Estimated by a model fitted to DFT

crystal	theory	remark	result
I4/mcm Mo5Si3(100) on R-3c Fe2O3(10-11)	estimated r²SCAN+rVV10	this method failed a lab check: work of separation	work of interfacial separation 3.4 J m-2
cubic YbPd (111) grown on trigonal CaMg<sub>2</sub>Bi<sub>2</sub> (0001)	estimated r²SCAN+rVV10	this method failed a lab check: work of separation	work of interfacial separation 2.4 J m-2
hexagonal Hf (0001) grown on hexagonal WSe<sub>2</sub> (0001)	estimated r²SCAN+rVV10	this method failed a lab check: work of separation	work of interfacial separation 1.9 J m-2
orthorhombic NiB (010) grown on orthorhombic SrNbO<sub>3</sub> (101)	estimated r²SCAN+rVV10	-	work of interfacial separation 2.4 J m-2
monoclinic TaTe<sub>2</sub> (20-1) grown on orthorhombic WTe<sub>2</sub> (001)	estimated r²SCAN+rVV10	-	work of interfacial separation 0.3 J m-2
P-3m1 HfTe2(0001) on R-3m RbLuSe2(0001)	estimated r²SCAN+rVV10	this method failed a lab check: work of separation	work of interfacial separation 0.4 J m-2
Ru (0001)/Ti<sub>5</sub>Si<sub>3</sub> (10−10) interface	estimated r²SCAN+rVV10	this method has passed no lab check, and failed one on pairs that react	work of separation (WoS) 5.5 J m-2
tetragonal BiOF (001) grown on cubic BaZrO<sub>3</sub> (100)	estimated r²SCAN+rVV10	-	work of interfacial separation 0.9 J m-2
Fm-3m HfN(100) on Fm-3m ZrB12(100)	estimated r²SCAN+rVV10	-	work of interfacial separation 2.9 J m-2
monoclinic Ni<sub>3</sub>Sn<sub>4</sub> (100) grown on cubic Mo (110)	estimated r²SCAN+rVV10	-	work of interfacial separation 3.5 J m-2
cubic VTc (110) grown on hexagonal Nb<sub>3</sub>Te<sub>4</sub> (10-10)	estimated r²SCAN+rVV10	-	work of interfacial separation 2.2 J m-2
cubic Al (100) grown on tetragonal Ir<sub>3</sub>Si (101)	estimated r²SCAN+rVV10	-	work of interfacial separation 4.5 J m-2
hexagonal Ru (10-10) grown on trigonal Ac<sub>2</sub>O<sub>3</sub> (0001)	estimated r²SCAN+rVV10	this method failed a lab check: work of separation	work of interfacial separation 2 J m-2
Pt (111)/RuSi (110) interface	estimated r²SCAN+rVV10	this method has passed no lab check, and failed one on pairs that react	work of separation (WoS) 4 J m-2
GaSe (0001) (P-6m2) grown on rhombohedral Y<sub>6</sub>WO<sub>12</sub> (10-11)	estimated r²SCAN+rVV10	-	work of interfacial separation 0.3 J m-2
Pa-3 PtAs2(100) on Pm-3m Na3OCl(100)	estimated r²SCAN+rVV10	-	work of interfacial separation 1.4 J m-2